{"formula": "NaAu2KS4", "sg": "I222", "xc": "ML-HSE06", "high-frequency polarizability α∞ [Å³ per formula unit]": 28}
{"formula": "Br₂O₅", "sg": "P2₁/c", "xc": "ML-r2SCAN", "high-frequency polarizability α∞ [Å³ per formula unit]": 12}
{"formula": "Mg2CdTe12H12O12", "sg": "P213", "xc": "ML-r2SCAN", "high-frequency polarizability α∞ [Å³ per formula unit]": 71}
{"formula": "Co₂GaSbTi₂", "sg": "I4̄2d", "xc": "ML-r2SCAN", "high-frequency polarizability α∞ [Å³ per formula unit]": 20}
{"formula": "AuKS", "sg": "Cmcm", "xc": "ML-HSE06", "high-frequency polarizability α∞ [Å³ per formula unit]": 10}
{"formula": "Cl₃MgRb", "sg": "P6₃/mmc", "xc": "ML-HSE06", "high-frequency polarizability α∞ [Å³ per formula unit]": 11}
{"formula": "Cu2ZnSiSe2S2", "sg": "C2/m", "xc": "ML-r2SCAN", "high-frequency polarizability α∞ [Å³ per formula unit]": 25}
{"formula": "F₄NRb₃Sr₂", "sg": "Pbcm", "xc": "ML-HSE06", "high-frequency polarizability α∞ [Å³ per formula unit]": 18}
{"formula": "B₂MnO₆Ti", "sg": "R3̄", "xc": "ML-r²SCAN+U and HSE06", "high-frequency polarizability α∞ [Å³ per formula unit]": 12}
{"formula": "SrCaMgTe3", "sg": "Cmcm", "xc": "ML-HSE06", "high-frequency polarizability α∞ [Å³ per formula unit]": 28}
{"formula": "F₇PbSb", "sg": "P1̄", "xc": "ML-HSE06", "high-frequency polarizability α∞ [Å³ per formula unit]": 10}
{"formula": "BiNbNiO₆", "sg": "P4₂nm", "xc": "ML-r²SCAN+U and HSE06", "high-frequency polarizability α∞ [Å³ per formula unit]": 16}
{"formula": "CuMo₂S₈Sb", "sg": "P1", "xc": "ML-HSE06", "high-frequency polarizability α∞ [Å³ per formula unit]": 46}
{"formula": "IO₆ScSr", "sg": "P312", "xc": "ML-r2SCAN", "high-frequency polarizability α∞ [Å³ per formula unit]": 14}
{"formula": "O₇P₂ScV", "sg": "P1̄", "xc": "ML-r²SCAN+U and HSE06", "high-frequency polarizability α∞ [Å³ per formula unit]": 13}
{"formula": "BaMo₂O₁₂P₂", "sg": "P2₁/c", "xc": "ML-r2SCAN", "high-frequency polarizability α∞ [Å³ per formula unit]": 24}
{"formula": "Ba2Cu2US5", "sg": "C2/m", "xc": "ML-r2SCAN", "high-frequency polarizability α∞ [Å³ per formula unit]": 37}
{"formula": "Ba₂BiCoO₅", "sg": "Pna2₁", "xc": "ML-HSE06", "high-frequency polarizability α∞ [Å³ per formula unit]": 20}
{"formula": "FKO₃Te", "sg": "P2₁/c", "xc": "ML-r²SCAN and r²SCAN+rVV10", "high-frequency polarizability α∞ [Å³ per formula unit]": 8}
{"formula": "S₃Sc", "sg": "Cmcm", "xc": "ML-HSE06", "high-frequency polarizability α∞ [Å³ per formula unit]": 11}
{"formula": "ClH₃Li₄O₃", "sg": "P2₁/m", "xc": "ML-r²SCAN+U and HSE06", "high-frequency polarizability α∞ [Å³ per formula unit]": 9}
{"formula": "Cl₂O₅", "sg": "P2₁/c", "xc": "ML-HSE06", "high-frequency polarizability α∞ [Å³ per formula unit]": 9}
{"formula": "GeMgNa₂O₄", "sg": "I4̄", "xc": "ML-HSE06", "high-frequency polarizability α∞ [Å³ per formula unit]": 9}
{"formula": "Ag₄Fe₂LuNdO₈", "sg": "P4̄3m", "xc": "ML-r2SCAN", "high-frequency polarizability α∞ [Å³ per formula unit]": 35}